Values estimated by a neural network

a-Ga89Sb11 | ML-r²SCAN+D3 (remark: a learned potential made the glass) | formation energy -0.46 eV/atom
non-crystalline Te50Ge25Sb18Si7 | ML-r²SCAN+D3 (remark: a learned potential made the glass) | formation energy 0.06 eV/atom